Estimates, from a fitted model

For each compound: ML-estimated Debye temperature [K]; ML-estimated atomic volume [Å³]
DyAl3S6: 341 20.8
ScC2 (space group P63/mmc): 551 11.39
SnSiRh: 321 17.27
YSi6Sn6: 301 24.3
K0.01Zn0.99PdF6: 323 12.16
Sb0.85As0.15: 209 29.0
K3In0.5Sn0.5Au5: 142 25.9
In4Nb5: 315 19.62
NdPd2Ge2: 286 18.55
CoCaGe: 318 19.27
Bi0.2As1.8Rh3.5S2: 282 16.05
WFe3Sr4O12: 448 12.20
MoSmC2: 459 13.51
NbPTi: 499 15.15
ZnSiSb2: 280 27.0
Y2ReN2: 389 15.24